Estimates from a network trained on simulations for materials that may not exist

## amorphous silver-aluminum-sulfur (9 at.% Ag, 8 at.% Al and 83 at.% S)
ML-r²SCAN+rVV10 results
remark: a learned potential made the glass
Young's modulus: 19.2 GPa

## Nb5Ge2Rh (Pm, #6)
ML-r2SCAN meta-GGA results
plasma frequency: 2.92 eV

## cubic LaPt2(111)/monoclinic Y2SiO5(10-1) interface
ML-r²SCAN+rVV10 results
remark: this method failed a lab check
work of separation: 1.62 J/m²

## Ca3MgNb6Mo2O16 (P4/mmm)
ML-r²SCAN+U and HSE06 results
static dielectric constant: 17.1

## β-BaCu4S3(010) on top of rhombohedral KYS2(10-14)
ML-r²SCAN+rVV10 with HSE06 band edges results
valence offset (film less substrate): 1.50 eV

## ZnHfNiAl (F-43m)
ML-r2SCAN meta-GGA results
formation energy: -0.45 eV/atom

## single-layer BiOBr/1T-TaSe2
ML-r²SCAN+rVV10 with HSE06 band edges results
remark: this method failed a lab check
electron barrier: 0.17 eV

## SnSb3Te9S6 (Pm, #6)
ML-HSE06 hybrid DFT results
estimated band gap: 0.00 eV

## TaCrC2 (R-3m, #166)
ML-r²SCAN, quasi-harmonic to first order results
mean linear thermal expansion at 300 K by r2SCAN: 5.5 10⁻⁶/K

## Cs3GdV2O8 (P-3m1, #164)
ML-r2SCAN meta-GGA results
electron effective mass: 1.58 m_e

## Y2MgNi6Mo9 (P6/mmm, #191)
ML-r2SCAN meta-GGA results
resistivity at 300 K: 55 μΩ cm

## amorphous Ti14.7Ta12.2Si4.4O68.7
ML-r2SCAN meta-GGA results
remark: a learned potential made the glass
formation energy: -2.84 eV/atom